Surrogate-model predictions

According to ML-HSE06, the sodium-copper pair (Na_Ge–Cuᵢ) in rutile GeO₂ has a binding energy of the complex (Na_Ge′′ + Cuᵢ•• ⇌ (Na_Ge–Cuᵢ)×, energy cost of separating the pair) of 2.84 eV.
According to surrogate HSE06, the niobium-manganese pair (Nb_Al–Mnᵢ) in AlN has a binding energy of the complex (Nb_Al•• + Mnᵢ•• ⇌ (Nb_Al–Mnᵢ)••••, energy cost of separating the pair) of -1.59 eV.
At the ML-HSE06 level, the calcium-nickel pair (Ca_Al–Ni_Al) in θ-Al₂O₃ (C2/m) shows a binding energy of the complex (Ca_Al× + Ni_Al• ⇌ (Ca_Al–Ni_Al)•, energy cost of separating the pair) of 0.6 eV.
According to estimated HSE06, the iron-nickel pair (Fe_W–Niᵢ) in 2H-WS₂ has a binding energy of the complex (neutral defects, energy cost of separating the pair) of 0.27 eV.